The ML-estimated bandgap of CuSbPbS1.75Se1.25 is 1.1 eV.
The ML-estimated atomic volume Ω of Ta<sub>2</sub>Ga<sub>3</sub>O<sub>10</sub> is 10.67 Å³.
The ML-estimated elastic constant C12 of Mg<sub>0.2</sub>Zn<sub>0.8</sub> is 50 GPa.
The ML-estimated bandgap of TlCa<sub>2</sub>SbS<sub>4</sub> is 1.7 eV.
The ML-estimated highest phonon frequency of MgZn<sub>0.3</sub>Cu<sub>0.7</sub>Ge (No. 194) is 290 cm⁻¹.
The ML-estimated atomic volume Ω of I2O8Se2Zn5 is 14.93 Å³.
The ML-estimated Debye temperature of HoP3Ir is 250 kelvins.
The ML-estimated formation enthalpy of SrSe<sub>13</sub> is -0.16 eV/atom.
The ML-estimated bandgap of Eu6ScBr0.97Cl0.03O7 is 1.6 eV.
The ML-estimated lattice thermal conductivity of Te<sub>3</sub>SbAs (No. 148) is 0.70 W/(m K).